Machine-learning estimates, not calculations

With estimated HSE06, we obtain for the Sc_Hf–Na_Hf pair in monoclinic HfO₂ in P2₁/c, monoclinic an Eb for Na_Hf⁰ + Sc_Hf¹⁻ → (Na_Hf-Sc_Hf)¹⁻ (positive if bound) of 0.58 eV. With ML-predicted HSE06, we obtain for Te on C's site next to vanadium (V, which isn't a vacancy) on Si's site in 4H-SiC in P63mc (remark: shallow levels aren't counted) a transition level ε(0/1−) measured from the VBM of 2.98 eV.